Rough figures, taken from calculations and perturbed at random.

For the Zn-for-Al or Zn-for-Ga substitution at the heterointerface of Al0.5Ga0.5As on (001)-oriented GaAs (at a coverage of 0.78 × 10¹⁴ atoms cm⁻²), approximate r²SCAN gives the segregation energy from bulk Al0.5Ga0.5As as -0.11 eV.
At the approximate r2SCAN+rVV10 with HSE06 band edges level, the conduction band discontinuity ΔEc (positive if higher in SrCO3) for orthorhombic SrCO3(100) deposited on rhombohedral Cr2O3(0001) is 0.74 eV.
For In_Ge or In_Si at the Si0.5Ge0.5/Si(111) interface (at a coverage of 0.65 × 10¹⁴ atoms cm⁻²) (remark: the alloy is an ordered stand-in), the approximate r²SCAN segregation energy from bulk Si is -0.18 eV.
For the CdSe(000-1)–Sc3Si5 interface (remark: this method failed a lab check: a barrier's change between two contacts on one III–V crystal; this method failed a lab check: a barrier's change between two nitrides or other such compounds on Si or Ge), approximate r2SCAN with HSE06 band edges gives the p-type Schottky barrier as 1.91 eV.
Approximate HSE06 with spin–orbit coupling conduction band discontinuity ΔEc (positive if higher in InP) for the AlP0.4375Sb0.5625/InP heterojunction on a (110) InP substrate: -0.51 eV.
